| Crystal | Functional | Remark | Work of separation [J m⁻²] |
|---|---|---|---|
| film of PbF2(111) on AlGaN2(100) [wurtzite (11-20)] | ML-r²SCAN+rVV10 | this method failed a lab check | 1.94 |
| film of HfC(100) on Ca4Bi2O(001) | ML-r²SCAN+rVV10 | this method failed a lab check | 0.87 |
| Fm-3m PbF2(110) on R32 Ni3S2(01-12) | ML-r²SCAN+rVV10 | this method failed a lab check | 0.77 |
| film of tetragonal MoO2(001) on monoclinic MoO2(100) | ML-r²SCAN+rVV10 | this method failed a lab check | 2.92 |
| film of AuZn(110) on Cu3Ge(100) | ML-r²SCAN+rVV10 | this method failed a lab check | 2.35 |
| film of ZrTe5(010) on SiC(110) [F-43m] | ML-r²SCAN+rVV10 | this method failed a lab check | 0.62 |
| film of NaCl(100) on Ca3BiN(110) | ML-r²SCAN+rVV10 | this method failed a lab check | 0.38 |
| film of PdCoO2(01-12) on CuGaS2(101) | ML-r²SCAN+rVV10 | this method failed a lab check | 0.93 |
| film of TiN(100) on ScAlN2(110) [wurtzite (10-10)], coincidence cell 3 | ML-r²SCAN+rVV10 | this method failed a lab check | 1.47 |
| film of Ag3Sn(001) on rhombohedral GeTe(11-20) | ML-r²SCAN+rVV10 | this method failed a lab check | 0.77 |
| I-42d CuAlTe2(110) on Cm B4C(010) | ML-r²SCAN+rVV10 | this method failed a lab check | 2.04 |
| film of orthorhombic SrZrO3(001) on rhombohedral Al2O3(01-12) | ML-r²SCAN+rVV10 | this method failed a lab check | 2.14 |
| P63/mmc Re(10-10) on Fm-3m HoS(100) | ML-r²SCAN+rVV10 | this method failed a lab check | 2.49 |
| P63/mmc Sc2O2S(0001) on Fm-3m CdF2(111) | ML-r²SCAN+rVV10 | this method failed a lab check | 1.28 |
| Fm-3m Ar(111) on C2/c Nb2O5(100) | ML-r²SCAN+rVV10 | this method failed a lab check | 0.13 |
| film of Nb3Te(100) on Pd2Si(11-21) | ML-r²SCAN+rVV10 | this method failed a lab check | 3.36 |
| P4/mmm K2PdCl4(111) on R-3m B6O(01-12) | ML-r²SCAN+rVV10 | this method failed a lab check | 1.38 |
| film of cubic La(111) on Pd2Ge(11-21) | ML-r²SCAN+rVV10 | this method failed a lab check | 2.97 |
| film of Nb2O5(111) on HfGeO4(001) | ML-r²SCAN+rVV10 | this method failed a lab check | 1.10 |
| film of BaSiO3(001) on AlSb(110) | ML-r²SCAN+rVV10 | this method failed a lab check | 0.64 |
| film of hexagonal CdSe(0001)A on SrMg2N2(0001), coincidence cell 2 | ML-r²SCAN+rVV10 | this method failed a lab check | 0.86 |
| P-3m1 TiTe2(0001) on Pnma SrTa2O6(101) | ML-r²SCAN+rVV10 | this method failed a lab check | 0.33 |
| Pm-3m KMgH3(110) on P-43m Cu3TaSe4(110) | ML-r²SCAN+rVV10 | this method failed a lab check | 0.91 |
| film of GaS(0001) on Al(100), coincidence cell 4 | ML-r²SCAN+rVV10 | this method failed a lab check | 0.30 |